Estimates, from a fitted model

# ML-estimated enthalpy of formation ΔH_f [eV/atom]; ML-estimated room-temperature thermal conductivity [W/(cm K)]
Rb2KLuCl6 is -2.5 0.011
Sr2H2SO5 (space group P2_1) is -2.3 0.013
Sm3YB4O12 is -3.4 0.024
YHS2 is -1.6 0.035
Li3CeZn3P4 is -0.8 0.031
Ca2GeIF13 is -2.8 0.009
RbCa13 is -0.02 0.63
Cs2Pb0.94Se0.06Cl6 is -1.6 0.0060
ZnMg2N2 (space group P-3m1) is -0.65 0.067
LaNi4 (space group I4/mmm) is -0.27 0.24
LiCaZn2F7 is -3.2 0.019
Cu9W2C3O21 is -1.3 0.019
CaVN2 is -1.3 0.10
HfSnO4 is -2.9 0.13
Mn2H7Pt2ClO13 is -1.0 0.025
Ca0.172Mg0.043Fe0.762O is -1.9 0.039